Formula  Space group  System  Theory  Remark  Result
TiSn7O16  Immm  Al on Sn's site  ML-HSE06  further charges may be stable  (0/−) defect level below the bottom of the conduction band 2.69 eV
Ba7Sr8ZnSn4 intermetallic  R3  -  ML-r2SCAN  -  wavelength of the reflectance dip 511 nm
Mg2ZrRh2 intermetallic  Cmmm  -  ML-r2SCAN  -  R(633 nm) 57.8 %
Hf4PdIn3  P4/mmm  -  ML-r2SCAN  -  interband ε2 at 0.5 eV 56
Nb7ZnGa7Ni43  C2/m  -  ML-r2SCAN  -  hydrostatic bulk modulus 221 GPa
Sr2Ru3O8  C2/m  neutral O vacancy  ML-r2SCAN  -  total magnetic moment change ΔM upon vacancy formation 0.016 μ_B
TeHgF8  P2_1/m  -  ML-r2SCAN+SOC  -  r²SCAN energy gap with spin-orbit interaction 2.64 eV
Ag3GeS4  I-42m  -  ML-r2SCAN  -  theoretical density 4.90 g/cm^3